| formula | space group | theory | result |
|---|---|---|---|
| Ba3ZrSi2Pt6 | C2, No. 5 | ML-r²SCAN | interband imaginary permittivity ε″ at 0.75 eV 31.5 |
| CdSrB2S5 | C2/c, No. 15 | ML-PBE0 | average volume per atom 21.2 Å3/atom |